Estimated by a model fitted to DFT

formula, space group, case, functional, remark, result
monoclinic HfO2, -, complex of a Cd atom occupying a Hf site and Se replacing an O atom, ML-predicted HSE06, -, binding energy of the pair in charge state 0 1.95 eV
α-Al2O3, -, "interstitial Cr atom, q = +2", ML-estimated r2SCAN, -, migration barrier 3.7 eV
low quartz (SiO2), -, substitutional S on the O sublattice next to a F atom at an interstitial site, ML-predicted HSE06, shallow levels aren't counted, location of ε(+1/0) above the valence band edge 2.8 eV
diamond cubic Si, Fd-3m, interstitial Fe beside a Pd_Si substitution, ML-HSE06, shallow levels aren't counted, ε(+1/0) above the valence band maximum 0.46 eV
3C-SiC, F-43m, complex of the Ge-on-Si substitution and one B atom in place of a host C atom at nearest-neighbour separation, estimated HSE06, -, complex binding energy with E_F at the conduction band's bottom 0.1 eV
HfZrO4, Pc, "W at a site normally held by Hf in the first coordination shell of the Ge-on-Hf substitution, an ordered alloy", ML-HSE06, -, binding energy (positive if they attract) (Ge_Hf(-2) + W_Hf(0) → Ge_Hf–W_Hf(-2)) 0.11 eV
zinc-blende GaAs, F-43m, P_Ga-Li_i pair, estimated HSE06, shallow levels aren't counted, ε(+1/-1) above the valence band maximum 1.32 eV